{"compound": "Mg5Cu5H4O8", "space_group": "Pmn21", "system": "(110) surface", "method": "ML-r2SCAN meta-GGA", "ionization energy [eV]": 4.2}
{"compound": "BiAuSc2O6", "space_group": "C2/m", "system": "(201) face", "method": "ML-r2SCAN+rVV10", "ionization energy [eV]": 5.9}
{"compound": "MgAlCrO4", "space_group": "Imma", "system": "(112) face", "method": "ML-r2SCAN+U", "ionization energy [eV]": 5.4}
{"compound": "Li4MgCd3Se6", "space_group": "C2/m", "system": "(001) face", "method": "ML-r2SCAN meta-GGA", "ionization energy [eV]": 5.3}
{"compound": "ZnNbF6", "space_group": "P42/m", "system": "(121) face", "method": "ML-r2SCAN meta-GGA", "ionization energy [eV]": 5.3}
{"compound": "MnScO5", "space_group": "C2/c", "system": "(11-1) face", "method": "ML-r2SCAN meta-GGA", "ionization energy [eV]": 7.6}
{"compound": "Nd4Y3Ho9S24", "space_group": "P21/m", "system": "(111) surface", "method": "ML-r2SCAN+rVV10", "remark": "4f levels left out", "ionization energy [eV]": 5.8}
{"compound": "Dy3CuGeS7", "space_group": "P63", "system": "(10-10) face", "method": "ML-r2SCAN meta-GGA", "remark": "4f levels left out", "ionization energy [eV]": 5.8}
{"compound": "Li2ZnSiSe4", "space_group": "I-42m", "system": "(100) face", "method": "ML-r2SCAN+rVV10", "ionization energy [eV]": 6.1}
{"compound": "LiCaAlO3", "space_group": "P1", "system": "(-111) surface", "method": "ML-r2SCAN meta-GGA", "ionization energy [eV]": 5.2}
{"compound": "AgRhP2O7", "space_group": "P21/c", "system": "(100) face", "method": "ML-r2SCAN+U+rVV10", "ionization energy [eV]": 6.5}
{"compound": "SrNdAlO4", "space_group": "I4mm", "system": "(001) surface", "method": "ML-r2SCAN+U", "remark": "4f levels left out", "ionization energy [eV]": 4.2}